Estimates for ideal, clean interfaces

formula, method, remark, work of separation W_sep [J/m²]
film of AgScO₂(0001) on Sr₃V₂O₈(0001), ML-predicted r²SCAN+rVV10, -, 1.36
film of BaAg₅(101̄0) on MgTe(101̄0), ML-predicted r²SCAN+rVV10, this method failed a lab check: work of separation, 1
film of AuZn(110) on monoclinic Ga₂O₃(100), ML-predicted r²SCAN+rVV10, this method failed a lab check: work of separation, 0.71
film of Cu₂ZnSnS₄(100) on CaGeN₂(001), ML-predicted r²SCAN+rVV10, -, 1.51
film of CuSe₂(101) on TiIr₃(100), ML-predicted r²SCAN+rVV10, -, 3.47
Hf(0001)/Sr-terminated SrSnO₃(010) (orthorhombic perovskite structure), ML-predicted r²SCAN+rVV10, this method failed a lab check: a work of adhesion's change between two substrates, 1.65
film of Nb₆C₅(111̄) on MnIr(101), ML-predicted r²SCAN+rVV10, -, 3.38
Pnnm RuAs2(010) on P63/mmc MgMoN2(10-10), ML-predicted r²SCAN+rVV10, -, 1.76